A fitted model's guesses for real and hypothetical materials.

ML-r2SCAN+rVV10 gives SiS2 (100) (Ibam) grown on Sr3P2O8 (0001) (R-3m) (remark: this method failed a lab check) a work of separation of 0.22 J/m².
ML-r2SCAN+rVV10 gives Pm-3m ScPt3(100) on P63/mmc GaS(0001) (remark: this method failed a lab check) a work of separation of 0.94 J/m².
ML-r2SCAN+rVV10 predicts that LaCu2 (10-10) (P6/mmm) grown on CdS (100) (F-43m) (remark: this method failed a lab check) has a work of separation of 2.43 J/m².
ML-r2SCAN+rVV10 gives BeP2 (110) (C2/c) grown on GeTe (11-20) (R3m) (remark: this method failed a lab check) a work of separation of 0.83 J/m².
ML-r2SCAN+rVV10 predicts that SiO2 (001) (P41212) grown on Sr2B2O5 (101) (P21/c), coincidence cell 3 (remark: this method failed a lab check) has a work of separation of 1.81 J/m².
ML-r2SCAN+rVV10 predicts that P21/c MoO2(10-1) on R-3m RbLaSe2(0001) (remark: this method failed a lab check) has a work of separation of 0.40 J/m².
ML-r2SCAN+rVV10 gives SrMg (111) (Pm-3m) grown on Ti5Se4 (110) (I4/m) (remark: this method failed a lab check) a work of separation of 1.10 J/m².
ML-r2SCAN+rVV10 predicts that Pm-3m RuAl(100) on P6/mmm TaB2(10-12) (remark: this method failed a lab check) has a work of separation of 6.47 J/m².
ML-r2SCAN+rVV10 gives AuZn (110) (Pm-3m) grown on BiOCl (001) (P4/nmm) (remark: this method failed a lab check) a work of separation of 0.34 J/m².
ML-r2SCAN+rVV10 predicts that C (0001) (P63/mmc) grown on GaN (110) (F-43m), coincidence cell 2 (remark: this method failed a lab check) has a work of separation of 0.37 J/m².
ML-r2SCAN+rVV10 predicts that TiSi (210) (Pnma) grown on CuSe2 (010) (Pnnm) (remark: this method failed a lab check) has a work of separation of 1.61 J/m².
ML-r2SCAN+rVV10 gives NiSi2 (110) (Fm-3m) grown on IrO2 (110) (P42/mnm) (remark: this method failed a lab check) a work of separation of 3.03 J/m².
ML-r2SCAN+rVV10 gives Mo3Si (110) (Pm-3n) grown on CaP (10-10) (P-62m) (remark: this method failed a lab check) a work of separation of 2.90 J/m².
ML-r2SCAN+rVV10 gives NdCd (110) (Pm-3m) grown on PbTe (100) (Fm-3m) (remark: this method failed a lab check) a work of separation of 1.33 J/m².
ML-r2SCAN+rVV10 gives Au (111) (Fm-3m) grown on SnS2 (0001) (P-3m1) (remark: this method failed a lab check) a work of separation of 0.61 J/m².
ML-r2SCAN+rVV10 gives NbGa3 (001) (I4/mmm) grown on KMgF3 (100) (Pm-3m) (remark: this method failed a lab check) a work of separation of 0.63 J/m².